Ru2CrPt (P6/mmm) | ML-r²SCAN | absorptive part ε2 of the interband dielectric function averaged from 800 to 2500 nm: 61.1
Al3Mn4Ni (P4/mmm, No. 123) | ML-r²SCAN | absorptive part ε2 of the interband dielectric function averaged from 800 to 2500 nm: 34.1
GaScIrMg (I-4m2, No. 119) | ML-r²SCAN | absorptive part ε2 of the interband dielectric function averaged from 800 to 2500 nm: 31.7
BiPd6O (R-3m, No. 166) | ML-r²SCAN | absorptive part ε2 of the interband dielectric function averaged from 800 to 2500 nm: 37.6
Bi2Pd2Pt7Mg (I4/mmm, No. 139) | ML-r²SCAN | absorptive part ε2 of the interband dielectric function averaged from 800 to 2500 nm: 58.6
BiAlY2 (Cmcm, No. 63) | ML-r2SCAN+rVV10 | absorptive part ε2 of the interband dielectric function averaged from 800 to 2500 nm: 16.8
In4IrBa (Pmma, No. 51) | ML-r²SCAN | absorptive part ε2 of the interband dielectric function averaged from 800 to 2500 nm: 22.9
Cu2Fe3Sr4 (C2/m, No. 12) | ML-r²SCAN | absorptive part ε2 of the interband dielectric function averaged from 800 to 2500 nm: 28.3
AsMn2Ni3 (P6/mmm, No. 191) | ML-r²SCAN | absorptive part ε2 of the interband dielectric function averaged from 800 to 2500 nm: 34.7
ordered Ca5Zn3Ag2Sb2.5As2.5 (Pnma, No. 62) | ML-r²SCAN | absorptive part ε2 of the interband dielectric function averaged from 800 to 2500 nm: 3.3
Zr4GaN3 (P6_3/mmc, No. 194) | ML-r²SCAN | absorptive part ε2 of the interband dielectric function averaged from 800 to 2500 nm: 47.3
NiCo2Nb3GeC (Pm, No. 6) | ML-r²SCAN | absorptive part ε2 of the interband dielectric function averaged from 800 to 2500 nm: 42.0
Bi2AuMg4 (R-3m, No. 166) | ML-r2SCAN+rVV10 | absorptive part ε2 of the interband dielectric function averaged from 800 to 2500 nm: 14.2
Au3Cu5Te (Cmm2, No. 35) | ML-r²SCAN | absorptive part ε2 of the interband dielectric function averaged from 800 to 2500 nm: 45.6
YAg6C5 (Cmmm) | ML-r²SCAN | absorptive part ε2 of the interband dielectric function averaged from 800 to 2500 nm: 18.4
Al3Sc6Zr3C8N4 (Cmmm, No. 65) | ML-r²SCAN | absorptive part ε2 of the interband dielectric function averaged from 800 to 2500 nm: 12.7